| crystal | symmetry | theory | α at 589 nm (direct transitions only) [per μm] |
|---|---|---|---|
| Cr3In2Ga3FeO18 | P-1, triclinic | ML-r²SCAN shifted to the HSE06 gap | 0.0 |
| Sc6Be2Cd9S20 | Pnma | ML-r²SCAN shifted to the HSE06 gap | 0.0 |
| KY(IO3)3(OH) | P-1, triclinic | ML-r²SCAN shifted to the HSE06 gap | 0.0 |
| MnV3F8 | P-3m1, trigonal | ML-r²SCAN+rVV10 shifted to the HSE06 gap | 0.0 |
| HgRu2Br6 | C2/m | ML-r²SCAN+U+rVV10 shifted to the HSE06 gap | 3.9 |
| Na4OsO6 | R-3c, rhombohedral | ML-r²SCAN shifted to the HSE06 gap + SOC | 0.0 |
| Cs2RbBi | P63/mmc, hexagonal | ML-r²SCAN+rVV10 shifted to the HSE06 gap | 28.1 |
| RbScS2 | C2/c, monoclinic | ML-r²SCAN+rVV10 shifted to the HSE06 gap | 0.0 |
| RbNbH2Cl8 | P-1, triclinic | ML-r²SCAN+rVV10 shifted to the HSE06 gap | 0.0 |
| LaScSe3 | Pnma, orthorhombic | ML-r²SCAN+rVV10 shifted to the HSE06 gap | 1.6 |
| BaCu2Se2 | I4/mmm | ML-r²SCAN shifted to the HSE06 gap | 6.1 |
| Cs3CrFePdCl12 | P21, monoclinic | ML-r²SCAN+U shifted to the HSE06 gap | 1.2 |
| In2FeCl11O | C2/c, monoclinic | ML-r²SCAN+U+rVV10 shifted to the HSE06 gap | 0.0 |
| Ba2SiTe4 | P21/m, monoclinic | ML-r²SCAN+rVV10 shifted to the HSE06 gap | 0.6 |
| Na2IrH2F8 | C2/m, monoclinic | ML-r²SCAN shifted to the HSE06 gap | 0.0 |
| KBi(ClO3)3(OH) | P-1, triclinic | ML-r²SCAN shifted to the HSE06 gap + SOC | 0.0 |